Estimates, from a fitted model

In contrast, ZnGe0.2Si0.8P2 has an ML-estimated bandgap of 1.70 electron volts.
In contrast, AgSb0.15Ta0.85S3 has an ML-estimated bandgap of 0.98 electron volts.
In contrast, Na4.95Cs0.05HfAs3 has an ML-estimated bandgap of 1.09 electron volts.
In contrast, Zn0.92Hg0.08Eu3S2Br4 has an ML-estimated bandgap of 3.06 electron volts.
In contrast, KGa0.8Al0.2Se2 has an ML-estimated bandgap of 2.66 electron volts.
In contrast, Li0.9N0.1SrAs has an ML-estimated bandgap of 0.80 electron volts.
In contrast, Ga0.68In0.32As0.18P0.82 has an ML-estimated bandgap of 1.87 electron volts.
In contrast, ZnTe0.13Se0.87 has an ML-estimated bandgap of 2.07 electron volts.
In contrast, Cd3PS4Br has an ML-estimated bandgap of 3.14 electron volts.
In contrast, K6Mg8O11 has an ML-estimated bandgap of 5.83 electron volts.
In contrast, ZnCoNO has an ML-estimated bandgap of 1.17 electron volts.
In contrast, BeGa2Se4 has an ML-estimated bandgap of 2.70 electron volts.
In contrast, Ge0.5Pt0.5S has an ML-estimated bandgap of 1.41 electron volts.
In contrast, LiZnB0.7Ga0.3O3 has an ML-estimated bandgap of 3.65 electron volts.
In contrast, K2PtF2(SeO3)2 has an ML-estimated bandgap of 2.76 electron volts.
In contrast, ZnAsS5 has an ML-estimated bandgap of 2.41 electron volts.